the indium(001)/1L WSSe (Se side down) contact was studied in ML-r²SCAN+rVV10, where its work of separation without relaxation equals 0.38 J/m2.